Approximate values: calculated results with some random noise added.

Applied to interstitial silicon complexed with a substitutional gallium dopant (Si_i–Ga_Si) in diamond cubic silicon (Fd-3m) (remark: Ga_Si–Si_i(+1) has rearranged away from the named sites), approximate HSE06 gives the association energy (positive means attraction) for Ga_Si^-1 + Si_i^+2 → (Ga_Si–Si_i)^+1 as about 1.90 eV.
For the Al-terminated 211 MAX-type V2AlC(0001)/Al3Sc(111) interface, we find the approximate r2SCAN+rVV10 reversible work per unit area to separate the interface into two free surfaces to be about 2.77 J m⁻².
This section concerns vacancy-mediated silicon diffusion on the titanium sublattice in cubic TiC (titanium carbide) (Fm-3m, rock-salt) (remark: The C atoms round a vacancy of Ti can bond to each other in many ways, of which a search meets only some), whose maximum E_saddle among steps that move the dopant in approximate r2SCAN is about 4.91 eV.
In the approximate r2SCAN description of a solid solution of chlorine in iridium at a temperature of 550 K, the grain boundary segregation energy for the lowest-energy site is about -2.38 eV.
Based on approximate PBE0, the association energy (positive means attraction) for Hf_La^+1 + O_i^-2 → (Hf_La–O_i)^-1 for interstitial oxygen complexed with hafnium at the lanthanum position (O_i–Hf_La) in hexagonal lanthanum oxide is estimated at 1.01 eV.
Evaluating the electron barrier height shift for Sb_Si at the a-Ti0.50Si0.50/Si contact (sample 17, plane 2, site 3, neighbours: 1 Ti, 4 Si) with approximate HSE06 with spin–orbit coupling gives about -0.2 eV.
As for tungsten at the hafnium position complexed with gallium at the hafnium position (W_Hf–Ga_Hf) in monoclinic ordered Hf0.5Zr0.5O2 (Pc, long-range-ordered alloy) (remark: a level of Ga_Hf–W_Hf may be missing), the E(-1/-2) - E_VBM with approximate r2SCAN comes out at about 4.2 eV.
Estimated band offset VBM(first layer) − VBM(second layer) for a Si0.71875Ge0.28125/Ge heterostructure (substrate: Ge(001)) (approximate HSE06 with spin–orbit coupling): -0.59 eV.
For a system consisting of the Ru (11-23) grain boundary (structure 2) with vacancies at both the loose and tight sites, the approximate r2SCAN average segregation energy per defect is -1.72 eV.
The entry for B on Si's site next to O on N's site in Si2N2O (Cmc21) records the approximate r2SCAN metastable E(-1/-2) - E_VBM as about 4.51 eV.
In the case of a bilayer with PtTeSe on top of GaS, the band offset CBM(top layer) − CBM(bottom layer) from approximate r2SCAN+rVV10 with HSE06 band edges is -0.9 eV.
Method: approximate HSE06; property: E_CBM - E(0/-2); structure: phosphorus at the silicon position complexed with fluorine at the oxygen position (P_Si–F_O) in sinoite (disilicon dinitride oxide); value: about 1.2 eV.
If approximate HSE06 is used for C substituting for N at the Al0.25Ga0.75N/GaN(0001) heterointerface (2.85×10¹⁴ cm⁻²), the resulting interfacial segregation energy relative to bulk Al0.25Ga0.75N is -0.3 eV.
The value we adopt for the approximate r2SCAN grain boundary segregation energy for the lowest-energy site of zinc in hexagonal close-packed cobalt at 400 K is -0.14 eV.
Density functional theory with approximate HSE06 puts the association energy (positive means attraction) for Sn_Si^0 + F_i^-1 → (Sn_Si–F_i)^-1 for fluorine at an interstitial site complexed with tin at the silicon position (F_i–Sn_Si) in alpha-quartz silica (P3221) (remark: Sn_Si–F_i can rearrange into a lower defect; F_i can rearrange into a lower defect) at about 1.17 eV.
